Estimated by a model fitted to DFT

Fm-3m K2S(111) on R-3m CaCN2(01-12); ML-estimated r2SCAN+rVV10; work of separation per unit area 0.26 J m⁻²